Estimates, from a fitted model

# ML-estimated static dielectric constant; ML-estimated energy of formation [eV/atom]
Sr2SmNbO6 (Fm-3m): 34.2 -3.36
BaHfSiO5: 12.9 -3.54
Ba2SrGe2O7: 10.8 -2.76
La6Cu2SeO14: 15.5 -2.87
TaTiFeO6: 37.9 -2.77
DyC4NO9 (P2/c): 4.74 -1.63
Co2Te3S8: 13.7 -0.22
Be0.1Mg0.9O: 10.2 -3.11
Co3FeO4: 15.0 -1.34
Y12ZrS20: 19.6 -2.32
BaBrCl: 8.0 -2.83
Mn3O(HgO3)3: 22.0 -1.24
I2O7: 7.6 -0.14
Bi0.67Y0.33VO4: 30.4 -2.34
Mn3Sb2O9: 15.6 -1.85
SrSiPbO5: 19.3 -2.47